Estimates for ideal, clean interfaces

Task: estimate the ML-r²SCAN+rVV10 result for Cu₃Au(100)/LaBi(100).
Answer: interfacial work of separation 1.8 J m⁻²

Q: What does ML-r²SCAN+rVV10 give for I41/amd Sn(100) on Im-3m Fe(100)?
A: The interfacial work of separation is 3.2 J m⁻².

Task: estimate the ML-r²SCAN+rVV10 result for Li₂Te(111)/Cu₂HgSiSe₄(010).
Answer: interfacial work of separation 0.4 J m⁻²

Task: estimate the ML-r²SCAN+rVV10 result for NiSi(111)/SrGa₄(112).
Answer: interfacial work of separation 2.3 J m⁻²

Task: estimate the ML-r²SCAN+rVV10 result for YCo₅(10-10)/La₂SiO₅(10-1) (remark: this method failed a lab check: work of separation).
Answer: interfacial work of separation 1.3 J m⁻²

Task: estimate the ML-r²SCAN+rVV10 result for the Os(0001)/wolframite-structured MgWO₄(010) interface (remark: this method failed a lab check: a work of adhesion's change between two substrates).
Answer: interfacial work of separation 1 J m⁻²

Task: estimate the ML-r²SCAN+rVV10 result for LiZn(100)/CrSi₂(10-10) (remark: this method failed a lab check: work of separation).
Answer: interfacial work of separation 2.7 J m⁻²

Task: estimate the ML-r²SCAN+rVV10 result for I4/mcm Zr2Si(101) on I4/mcm TiSb2(101).
Answer: interfacial work of separation 3.2 J m⁻²

Task: estimate the ML-r²SCAN+rVV10 result for ZrH₂(101)/GdTaO₄(001) (remark: this method failed a lab check: work of separation).
Answer: interfacial work of separation 1.4 J m⁻²

Q: What does ML-r²SCAN+rVV10 give for Pm-3m YPt3(100) on Fm-3m Al(111)?
A: The interfacial work of separation is 4.5 J m⁻².

Task: estimate the ML-r²SCAN+rVV10 result for TiB(101)/TmAu(110).
Answer: interfacial work of separation 3 J m⁻²

Q: What does ML-r²SCAN+rVV10 give for Pd₄S(001)/Cs(110)?
A: The interfacial work of separation is 1.7 J m⁻².

Task: estimate the ML-r²SCAN+rVV10 result for LaMg(111)/CaMg₂As₂(0001) (remark: this method failed a lab check: work of separation).
Answer: interfacial work of separation 1.3 J m⁻²

Task: estimate the ML-r²SCAN+rVV10 result for Pnma NdRhO3(100) on Pnma Sr2Ge(001).
Answer: interfacial work of separation 2.5 J m⁻²

Q: What does ML-r²SCAN+rVV10 give for WC(11-20)/MgTiO₃(0001) (remark: this method failed a lab check: work of separation)?
A: The interfacial work of separation is 1.7 J m⁻².

Task: estimate the ML-r²SCAN+rVV10 result for NdPt₂(100)/ScAl₃(100).
Answer: interfacial work of separation 3.2 J m⁻²

Q: What does ML-r²SCAN+rVV10 give for Fd-3m Ge(100) on Pnma BaH2(001)?
A: The interfacial work of separation is 1.4 J m⁻².

Q: What does ML-r²SCAN+rVV10 give for Pbca ZnAs(001) on P42/mbc PdSe(100)?
A: The interfacial work of separation is 1.5 J m⁻².

Task: estimate the ML-r²SCAN+rVV10 result for TaGe₂(10-10)/CrB(021).
Answer: interfacial work of separation 4.1 J m⁻²

Q: What does ML-r²SCAN+rVV10 give for LaS(100)/SrN₆(011) (remark: this method failed a lab check: work of separation)?
A: The interfacial work of separation is 0.8 J m⁻².

Q: What does ML-r²SCAN+rVV10 give for Pm-3m NdZn(111) on P63/mmc Ti3SiC2(0001)?
A: The interfacial work of separation is 3.5 J m⁻².

Task: estimate the ML-r²SCAN+rVV10 result for SrBi₂O₄(100)/Cu₂ZnSiTe₄(110).
Answer: interfacial work of separation 0.4 J m⁻²

Q: What does ML-r²SCAN+rVV10 give for P63/mmc Ti2GaC(0001) on Pnnm CaCl2(100) (remark: this method failed a lab check: work of separation)?
A: The interfacial work of separation is 1.1 J m⁻².

Task: estimate the ML-r²SCAN+rVV10 result for Ga(001)/LuIr₂(111).
Answer: interfacial work of separation 3.5 J m⁻²

Task: estimate the ML-r²SCAN+rVV10 result for Pd₃S(001)/BaAl₂Te₄(100) (remark: this method failed a lab check: work of separation).
Answer: interfacial work of separation 1.2 J m⁻²

Q: What does ML-r²SCAN+rVV10 give for F-43m BeS(111)A on P-3m1 CaZn2As2(0001)?
A: The interfacial work of separation is 0.6 J m⁻².

Q: What does ML-r²SCAN+rVV10 give for C2/c Cu6Sn5(001) on Pnma NaMgF3(001) (remark: this method failed a lab check: work of separation)?
A: The interfacial work of separation is 0.5 J m⁻².

Q: What does ML-r²SCAN+rVV10 give for the Re(0001)/BaO-ended cubic perovskite-structured BaZrO₃(001) interface (remark: this method failed a lab check: a work of adhesion's change between two substrates)?
A: The interfacial work of separation is 0.8 J m⁻².

Task: estimate the ML-r²SCAN+rVV10 result for La(001) on TaN-ended Ta2N(−12−11) (ε-Fe2N structure) (remark: this method has passed no lab check, and failed one on pairs that react).
Answer: interfacial work of separation 2.6 J m⁻²

Task: estimate the ML-r²SCAN+rVV10 result for F-43m InAs(100) on Fm-3m NiO(100).
Answer: interfacial work of separation 1 J m⁻²

Task: estimate the ML-r²SCAN+rVV10 result for Pd₃Te₂(010)/SrBi₂Ta₂O₉(100) (remark: this method failed a lab check: work of separation).
Answer: interfacial work of separation 0.9 J m⁻²

Task: estimate the ML-r²SCAN+rVV10 result for R-3m LiPb(11-20) on Fm-3m Ni(100).
Answer: interfacial work of separation 2.5 J m⁻²